Estimated by a model fitted to DFT

{"compound": "Fm-3m LiBr (110) with a P4mm BaTiO3 (100) overlayer", "method": "ML-predicted r2SCAN+rVV10", "work of separation [J/m^2]": 0.4}
{"compound": "Fm-3m Pd (100) with an I4/mmm Y2BiO2 (001) overlayer", "method": "ML-predicted r2SCAN+rVV10", "work of separation [J/m^2]": 3.6}